formula	method	remark	work of separation W_sep [J/m2]
film of Fe3C(110) [Pnma] on W(110) [Im-3m]	ML-r²SCAN+rVV10	this method failed a lab check	5.25
film of KLaO2(10-11) [R-3m] on NaNO3(10-14) [R-3c]	ML-r²SCAN+rVV10	this method failed a lab check	0.44
film of Ta4AlC3(0001) [P63/mmc] on Cu(100) [Fm-3m], fit 3	ML-r²SCAN+rVV10	this method failed a lab check	4.22
film of TiSi(001) [Pnma] on Cu3VS4(100) [P-43m]	ML-r²SCAN+rVV10	this method failed a lab check	1.41
film of YPtSb(110) [F-43m] on GaAs(100) [F-43m]	ML-r²SCAN+rVV10	this method failed a lab check	1.49
film of Ti2GaC(10-10) [P63/mmc] on AgInSe2(101) [I-42d]	ML-r²SCAN+rVV10	this method failed a lab check	1.39
film of NaNO3(0001) [R-3c] on Al5C3N(0001) [P63/mmc]	ML-r²SCAN+rVV10	this method failed a lab check	0.46
Fm-3m Li3Sb(110) on I-42m Cu2CdSiTe4(110)	ML-r²SCAN+rVV10	this method failed a lab check	0.89
Fd-3m C(110) on Fm-3m TiC(100)	ML-r²SCAN+rVV10	this method failed a lab check	3.27
film of C(0001) [P63/mmc] on RuSb2(010) [Pnnm]	ML-r²SCAN+rVV10	this method failed a lab check	0.25
film of AlP(100) [F-43m] on ZrSiO4(100) [I41/amd]	ML-r²SCAN+rVV10	this method failed a lab check	1.26
film of La2O2S(0001) [P-3m1] on CaZn2As2(0001) [P-3m1]	ML-r²SCAN+rVV10	this method failed a lab check	0.87
Pnnm FeSe2(101) on R-3m YOF(0001)	ML-r²SCAN+rVV10	this method failed a lab check	0.35
film of PrH2(111) [Fm-3m] on HfZrO4(001) [P21] [ferroelectric hafnia (100)]	ML-r²SCAN+rVV10	this method failed a lab check	1.62
film of Ta2Te3(20-1) [C2/m] on Ba2TiSi2O8(100) [P4bm]	ML-r²SCAN+rVV10	this method failed a lab check	0.31
film of CrB(021) [Cmcm] on Zn2SiO4(21-31) [R-3]	ML-r²SCAN+rVV10	this method failed a lab check	2.13
film of V2GaC(0001) [P63/mmc] on NiTiO3(10-11) [R-3]	ML-r²SCAN+rVV10	this method failed a lab check	3.02
Pm-3n V3Sn(100) on Fm-3m Pd(100)	ML-r²SCAN+rVV10	this method failed a lab check	4.80
film of InSe(0001) [P63/mmc] on ZnRh2O4(100) [Fd-3m]	ML-r²SCAN+rVV10	this method failed a lab check	0.79
film of NiGe(101) [Pnma] on Ca2GeO4(101) [Pnma]	ML-r²SCAN+rVV10	this method failed a lab check	1.08
film of Li2S(110) [Fm-3m] on CuAu(101) [P4/mmm], fit 3	ML-r²SCAN+rVV10	this method failed a lab check	1.07
film of PdSb2(100) [Pa-3] on W(110) [Im-3m]	ML-r²SCAN+rVV10	this method failed a lab check	2.79
film of MgAl2O4(100) [Fd-3m] on GeTe(11-20) [R3m]	ML-r²SCAN+rVV10	this method failed a lab check	1.07
film of Co2MnSn(100) [Fm-3m] on Na2S(110) [Fm-3m]	ML-r²SCAN+rVV10	this method failed a lab check	1.05
film of Er(10-10) [P63/mmc] on Rb2S3(110) [Cmc21]	ML-r²SCAN+rVV10	this method failed a lab check	2.40
film of Mo2C(010) [Pbcn] on AlSb(110) [F-43m]	ML-r²SCAN+rVV10	this method failed a lab check	2.55
film of Sb2Se3(100) [Pnma] on BaMoO4(001) [I41/a]	ML-r²SCAN+rVV10	this method failed a lab check	0.28
film of Mo2C(101) [Pbcn] on LiZnP(110) [F-43m]	ML-r²SCAN+rVV10	this method failed a lab check	2.42
F-43m InP(111)B on P63/m Nb3Te4(10-10)	ML-r²SCAN+rVV10	this method failed a lab check	1.34
I4/mmm Bi2O2Te(112) on Fm-3m Cu(100)	ML-r²SCAN+rVV10	this method failed a lab check	1.40
film of HoAuSn(100) [F-43m] on SrHgO2(101) [Pnma]	ML-r²SCAN+rVV10	this method failed a lab check	1.49
Pbam Y4C5(100) on I4/mmm Ba2ZrO4(001)	ML-r²SCAN+rVV10	this method failed a lab check	0.91